Within ML-r2SCAN+rVV10, amorphous La-Si-Ta-O (cation ratio La:Si:Ta = 60:35:5) (remark: a learned potential made the glass) is found to have a tensile modulus of 79 GPa.
the CaRu3Si2 (011) surface (Imma) was studied in ML-r²SCAN, where its E_vac − E_F equals 3.67 eV.